Neural-network predictions for real and hypothetical materials (not simulated directly)

| crystal | symmetry | theory | interband contribution to ε$_2$ at 1.5 eV |
|---|---|---|---|
| Ag$_2$PdAlSe$_4$ | I$\bar{4}$2m, No. 121 | ML-r²SCAN | 5.54 |
| La5In2 | C2/c | ML-r²SCAN | 31.1 |
| Y$_3$ScAl$_8$Zn$_2$Au | P4/mmm, No. 123 | ML-r²SCAN | 25.9 |
| La$_2$Zn$_4$GeSi$_3$ | Pmm2, No. 25 | ML-r²SCAN | 30.1 |
| La$_2$YPd$_4$Al$_3$ | P$\bar{4}$m2, No. 115 | ML-r²SCAN | 19.5 |
| TiPd3In | P4/mmm | ML-r²SCAN | 25.6 |
| Au$_3$SnBi$_2$ | Cmcm, No. 63 | ML-r2SCAN+rVV10 | 27.6 |
| Hf2GaNi2P | I4/m | ML-r²SCAN | 21.0 |
| Sr3Mg5Sc4Al3Au2 | Pmm2 | ML-r²SCAN | 23.7 |
| Ni$_6$Ir | Cmm2, No. 35 | ML-r²SCAN | 37.7 |
| Ti$_3$MoRh | R$\bar{3}$, No. 148 | ML-r²SCAN | 38.5 |
| Y$_4$Zn$_2$GaAl | P4mm, No. 99 | ML-r²SCAN | 31.4 |
| CuNb$_3$Se$_6$ | P6$_3$/mcm, No. 193 | ML-r²SCAN | 3.10 |
| HfZrV$_{14}$ | Cmmm, No. 65 | ML-r²SCAN | 23.6 |
| NiAg8 | I4/mmm | ML-r²SCAN | 14.4 |
| Sr$_6$TiAg$_3$Pd$_2$ | P2$_1$/m, No. 11 | ML-r²SCAN | 16.2 |
| YMgZn4 | P6/mmm | ML-r²SCAN | 14.4 |
| LaMo6Se4S4 | P1 | ML-r²SCAN | 3.99 |
| LaCeN$_2$ | R$\bar{3}$m, No. 166 | ML-r²SCAN | 3.46 |
| BaAg$_4$Zn | Pmma, No. 51 | ML-r²SCAN | 21.5 |
| Si$_4$Ag$_3$Sn$_2$ | P$\bar{3}$m1, No. 164 | ML-r²SCAN | 26.7 |
| Sc$_4$NCl$_6$ | Pbam, No. 55 | ML-r²SCAN | 3.10 |
| HfLa$_2$NiAu$_2$Al$_3$ | Amm2, No. 38 | ML-r²SCAN | 28.1 |
| Mg$_5$Au$_2$ | R$\bar{3}$m, No. 166 | ML-r²SCAN | 19.0 |
| Pd$_2$AgAl$_4$ | R$\bar{3}$m, No. 166 | ML-r²SCAN | 9.3 |
| InSnSbPd$_8$ | Cmcm, No. 63 | ML-r²SCAN | 30.1 |
| Sc$_4$AsSeTe$_2$ | P2/m, No. 10 | ML-r²SCAN | 7.6 |
| Dy2CuPt5 | Pbam | ML-r²SCAN | 19.3 |
| NbRh$_5$Ti$_2$ | I$\bar{4}$3d, No. 220 | ML-r²SCAN | 33.9 |
| Bi$_5$Te$_5$Se$_2$ | C2/m, No. 12 | ML-r2SCAN+rVV10 | 18.5 |
| La$_2$Nb$_4$Zn$_3$In | P$\bar{4}$m2, No. 115 | ML-r²SCAN | 28.8 |
| BaSrGe$_4$ | Immm, No. 71 | ML-r²SCAN | 9.8 |